Formula; Space group; Case; Theory; Remark; Result
magnesium selenide; P6_422; -; ML-r2SCAN+rVV10; -; mh* along c 0.52 m0
Pd6Al2B; Pbam; -; ML-r2SCAN; -; bulk modulus B 180 GPa
La7YTe2As4S2; P-3m1; -; ML-r2SCAN+rVV10; -; unscreened free-electron (Drude) plasma energy 3.34 eV
Ge3 Se7 Sr3 Zn1; P3_1; -; ML-r2SCAN+rVV10; -; Young modulus 51 GPa
Ba1 Ge1 Si1 Sr6 Te10; P1; -; ML-r2SCAN+rVV10 shifted to the HSE06 gap; -; RI (long-wavelength limit) 2.59
Sc3BO6; Pnma; B on Sc's site, in the growth that favours it most; ML-r2SCAN with HSE06 band edges; further charges may be stable; ΔEf(q = 0) with the Fermi energy at the VBM 1.80 eV
SiIrO4; P21/c; -; ML-r2SCAN; -; lowest energy among non-FM spin configurations, referenced to FM -8 meV per magnetic atom
At3 La1; P-31m; -; ML-r2SCAN+rVV10 shifted to the HSE06 gap; -; refractive index perpendicular to the c axis at 589 nm 2.45